Machine-learning estimates, not calculations

cubic GaAs, extra, interstitial Cr atom paired with an extra, interstitial Na atom
functional: ML-predicted HSE06
binding energy (positive if they attract) (Cr_i(0) + Na_i(+1) → Cr_i–Na_i(+1)): 0.26 eV

wurtzite ZnO, Lu_Zn-Zn_i complex
functional: ML-HSE06
remark: shallow levels aren't counted
(+3/+1) level measured from the valence band maximum: 2.21 eV

wurtzite AlN in P63mc, nearest-neighbor pair of a Sc atom occupying an Al site and Be in place of one Al atom
functional: surrogate HSE06
binding energy with the Fermi level at mid-gap: 0.1 eV

4H-SiC, Zn occupying one Si site as a nearest neighbour of an interstitial N atom
functional: ML-estimated HSE06
remark: shallow levels aren't counted
ε(0/-1) referenced to the valence band edge: 1.3 eV

rhombohedral LaAlO3, As on La's site next to Mg on Al's site
functional: surrogate HSE06
pair binding energy (As_La(+2) + Mg_Al(+1) → As_La–Mg_Al(+3)): 0.68 eV

hexagonal La2O3, one C atom in place of a host La atom and C on the La sublattice on neighbouring sites
functional: ML-predicted HSE06
remark: shallow levels aren't counted
-2/-4 level, VBM-referenced: 4.1 eV

rutile SnO2, one B atom in place of a host Sn atom and one Nb atom in place of a host Sn atom side by side
functional: ML-HSE06
remark: shallow levels aren't counted
+2/+1 level, VBM-referenced: 0.21 eV

HfZrO4 in Pc, P on Hf's site next to Sr on Zr's site, an ordered alloy
functional: estimated HSE06
remark: shallow levels aren't counted
ε(-3/-5) − E_V: 5.28 eV

C in Fd-3m, interstitial Be next to interstitial Cu
functional: ML-estimated HSE06
pair binding energy (Be_i(0) + Cu_i(-1) → Be_i–Cu_i(-1)): 1.4 eV

HfSiO4, Fe in interstitial configuration, q = +1, zircon-type
functional: ML-estimated r2SCAN
migration enthalpy: 0.49 eV

h-BN in P63/mmc, first-neighbour pair formed by In at a site normally held by B and the B-on-N substitution
functional: surrogate HSE06
binding energy of the complex formed via B_N(0) + In_B(0) → B_N–In_B(0): 1.29 eV

zinc-blende GaP, N occupying one P site next to substitutional Na on the Ga site
functional: surrogate HSE06
binding energy (Fermi level at the conduction band's bottom): 0.83 eV

bixbyite In2O3, F on O's site next to In on O's site
functional: estimated HSE06
complex binding energy, F_O(+1) + In_O(0) → F_O–In_O(+1): 0.45 eV

Sc2O3 in Ia-3, lithium hopping via vacancies, bixbyite, on Sc's site, paired with a vacancy of Sc, charge -5
functional: estimated HSE06
energy barrier for diffusion (excluding formation): 1.88 eV

wurtzite GaN, complex of Ti at a Ga site and an extra, interstitial O atom
functional: estimated HSE06
binding energy of the pair in charge state +1: 0.66 eV

tetragonal ZrO2, Ta_i in the +3 charge state
functional: ML-predicted r2SCAN
migration barrier: 2.24 eV

2H-WS2 in P63/mmc, N atom at an interstitial site paired with interstitial O
functional: ML-estimated HSE06
complex binding energy for total charge +1: 0.95 eV

Al2O3, interstitial Ru atoms in the 0 charge state, corundum
functional: ML-HSE06
kinetic barrier to long-range diffusion: 2.09 eV

rutile GeO2, Sc on the Ge site next to an extra, interstitial F atom
functional: ML-HSE06
remark: shallow levels aren't counted
ε(+1/0) referenced to the valence band edge: 0.22 eV

β-Ga2O3, C substituting for Ga paired with Ca replacing a Ga atom
functional: surrogate HSE06
charge-conserving binding energy for C_Ga(+1) + Ca_Ga(+1) → C_Ga–Ca_Ga(+2): 1.15 eV

diamond cubic Si, Co_Si-Zn_Si complex
functional: estimated HSE06
energy lowering upon pairing, Co_Si(+1) + Zn_Si(0) → Co_Si–Zn_Si(+1): 1.19 eV

antiferrodistortive SrTiO3, Cu_Sr-Na_Ti complex
functional: ML-estimated HSE06
remark: shallow levels aren't counted
-3/-4 thermodynamic level below the CBM: 2.03 eV

beta-Si3N4 in P63/m, arsenic in place of one silicon atom paired with a B_Si substitution
functional: estimated HSE06
binding energy (Fermi level at mid-gap): 0.76 eV

crystalline InGaZnO4, with Ga and Zn ordered in rows, P_O substitutional defect with interstitial O as its nearest neighbour
functional: surrogate HSE06
binding energy (positive if they attract) (Fermi level at the conduction band's bottom): 0.37 eV